Wherever a method is named below, the value is a machine-learned estimate of what it would give, not a calculation or measurement. Some random noise has been added.

The table lists the surrogate DFT-r2SCAN segregation energy (best interface site versus semiconductor bulk, negative values favour pile-up) for Au at an interstitial site where VB (relaxed from COD 2107291) meets Ge(001) (remark: an idealized interface) as -2.4 eV.
Surrogate DFT-r2SCAN segregation energy (negative when the best interface site is more stable than a site inside the semiconductor) for a single Ge atom replacing Si at the interface of Si(111) with an overlayer of YGa6 (relaxed from COD 1523759) (remark: an idealized interface): -0.3 eV.
The solute segregation energy (energy with the dopant at its preferred interface site less that with it in the semiconductor) that surrogate DFT-r2SCAN assigns to a single Mo interstitial at the Si(001) face beneath a layer of WSi2 (MoSi2 type) (remark: an idealized interface) is -2.83 eV.
For an interface between Ga and Si(111) containing the H interstitial (remark: an idealized interface), surrogate DFT-r2SCAN gives the best-site segregation energy (interface minus semiconductor interior) as -0.95 eV.
The interface segregation energy for the Yb3Si5 (AlB2 type with ordered vacancies)/SiGe(001) heterointerface hosting the As-on-Si substitution (remark: an idealized interface), according to surrogate DFT-r2SCAN, is -1.6 eV.
For the segregation energy (best interface site versus semiconductor bulk, negative values favour pile-up) of La on Si(111) with an extra F atom between lattice sites at the interface (remark: an idealized interface), surrogate DFT-r2SCAN yields -3.51 eV.
